Estimated by a model fitted to DFT

MgO (Fm-3m), Nb migration by the interstitial mechanism, rock-salt, charge +3 by estimated r²SCAN → migration barrier 1.93 eV
bixbyite In$_2$O$_3$, pair made of an O monovacancy and As substituting for In (V$_{\mathrm{O}}$–As$_{\mathrm{In}}$) by ML-HSE (remark: shallow levels aren't counted) → transition level above valence band (+2/0) 2.54 eV
Al2O3 (C2/m), Cr migration by the interstitial mechanism, θ-phase, charge +2 by estimated r²SCAN → migration barrier 0.83 eV
SiC (P63mc), Hf migration by the vacancy mechanism, 4H, on C's site, paired with a vacancy of C, charge -2 by ML-predicted r²SCAN → migration barrier 4.39 eV
sinoite (Si$_2$N$_2$O), pair made of an interstitial vanadium atom and P substituting for Si by estimated HSE → binding energy (positive if they attract) (P_Si(-1) + vanadium_i(-1) → P_Si–vanadium_i(-2)) 2.21 eV
monoclinic HfO$_2$ (#14), pair made of an interstitial Mn atom and an interstitial Cu atom (Mn$_{\mathrm{i}}$–Cu$_{\mathrm{i}}$) by ML-predicted HSE (remark: shallow levels aren't counted) → transition level above valence band (+5/+4) 1.49 eV
diamond-cubic C (#227), diffusion of interstitial Fe, +2 charge state by surrogate r²SCAN → migration barrier 1.96 eV
diamond cubic Si (Fd-3m), P on Si's site next to interstitial Cr by ML-estimated HSE (remark: shallow levels aren't counted) → transition level above valence band (+2/+1) 0.57 eV
Cu2O (Pn-3m), C on O's site next to interstitial F by surrogate HSE → binding energy (positive if they attract) (C_O(0) + F_i(-1) → C_O–F_i(-1)) 0.83 eV
wurtzite ZnO (#186), pair made of Li substituting for Zn and I substituting for O (Li$_{\mathrm{Zn}}$–I$_{\mathrm{O}}$) by ML-HSE → binding energy (positive if they attract) (I_O(+1) + Li_Zn(0) → I_O–Li_Zn(+1)) 1.71 eV
h-BN (#194), pair made of Ca substituting for B and Be substituting for B (Ca$_{\mathrm{B}}$–Be$_{\mathrm{B}}$) by ML-estimated HSE (remark: shallow levels aren't counted) → transition level above valence band (+1/0) 0.68 eV
ordered Hf$_{0.5}$Zr$_{0.5}$O$_2$ (#7), pair made of the O self-interstitial and In substituting for Zr (O$_{\mathrm{i}}$–In$_{\mathrm{Zr}}$), an ordered alloy by ML-estimated HSE (remark: shallow levels aren't counted) → transition level above valence band (-1/-3) 2.41 eV